Surrogate-model predictions

Task: estimate the estimated r2SCAN result for Sb migration by the interstitial mechanism in ZnS [F-43m] (zinc-blende, charge +1).
Answer: activation energy for migration 0.72 eV

Q: What does surrogate HSE06 give for the Cr interstitial carrying total charge +3 in β-Si3N4?
A: The kinetic barrier to long-range diffusion is 0.51 eV.

Task: estimate the surrogate r2SCAN result for Ta_Al + V_Al complex in charge state -1 in AlAs (zinc-blende).
Answer: diffusion barrier 1.99 eV

Q: What does ML-HSE06 give for vacancy-mediated Sc_Si (V_Si partner), q = 0 in SiC (3C)?
A: The migration barrier is 5.75 eV.

Q: What does ML-predicted HSE06 give for the interstitial Ar atom, q = 0 in CdTe (zinc-blende)?
A: The activation energy for migration is 0.77 eV.

Q: What does ML-r2SCAN give for the interstitial P atom carrying total charge +1 in Cu2O (cuprite)?
A: The kinetic barrier to long-range diffusion is 0.86 eV.

Q: What does ML-HSE06 give for Ta on interstitial sites in the +3 charge state in rhombohedral LaAlO3?
A: The rate-limiting migration barrier is 1.85 eV.

Task: estimate the ML-estimated r2SCAN result for Re_Au–V_Au pair in Au [Fm-3m] (fcc).
Answer: diffusion barrier 1.41 eV

Q: What does ML-predicted r2SCAN give for La migration by the interstitial mechanism in ZrSiO4 [I41/amd] (zircon-type, charge +3)?
A: The long-range migration barrier is 1.34 eV.

Q: What does ML-r2SCAN give for interstitial Re diffusion in Ga2O3 [C2/m] (β-phase, charge +3)?
A: The hopping barrier for long-range diffusion is 1.53 eV.

Q: What does ML-predicted r2SCAN give for interstitial Sb atoms in charge state 0 in GaP [F-43m] (zinc-blende)?
A: The rate-limiting migration barrier is 0.77 eV.

Task: estimate the surrogate r2SCAN result for the interstitial B atom in the +1 charge state in GeO2 [P3121] (α-quartz).
Answer: rate-limiting migration barrier 1.76 eV

Q: What does ML-predicted HSE06 give for P_int^+1 in Hf0.5Zr0.5O2 in hafnia's polar orthorhombic form, with Hf and Zr in alternate (001) planes?
A: The diffusion barrier is 1.1 eV.

Q: What does estimated HSE06 give for interstitial Be atoms, q = +2 in ZrO2 [P42/nmc] (tetragonal)?
A: The diffusion barrier is 1.11 eV.

Task: estimate the ML-estimated HSE06 result for Sb in interstitial configuration in charge state -1 in germanium.
Answer: activation energy for migration 0.73 eV

Q: What does ML-estimated r2SCAN give for migration of interstitial S in GaSb [F-43m] (zinc-blende, charge +2)?
A: The diffusion barrier is 1.02 eV.

Task: estimate the ML-predicted r2SCAN result for the interstitial Co atom in the +2 charge state in Y3Al5O12 (garnet).
Answer: migration barrier 0.73 eV

Q: What does ML-HSE06 give for Nb migration by the interstitial mechanism in BAs [F-43m] (zinc-blende, charge 0)?
A: The migration barrier is 2.85 eV.

Q: What does ML-predicted r2SCAN give for interstitial B [+3] in bixbyite Y2O3?
A: The migration enthalpy is 2 eV.

Task: estimate the ML-estimated r2SCAN result for Mg_Ti–V_Ti pair in TiC [Fm-3m] (rock-salt).
Answer: kinetic barrier to long-range diffusion 5.06 eV

Task: estimate the ML-estimated r2SCAN result for Pt in interstitial configuration in the +2 charge state in bixbyite Sc2O3.
Answer: energy barrier for diffusion (excluding formation) 1.83 eV

Q: What does ML-predicted r2SCAN give for diffusing Ba interstitials, q = +2 in Al2O3 [R-3c] (corundum)?
A: The hopping barrier for long-range diffusion is 3.16 eV.

Task: estimate the ML-r2SCAN result for Ru on interstitial sites in the +1 charge state in InGaAs2 [P-4m2] (ordered zinc-blende).
Answer: migration barrier 0.54 eV

Task: estimate the estimated HSE06 result for Bi(i)^-1 in zinc-blende ZnSe.
Answer: migration energy 0.97 eV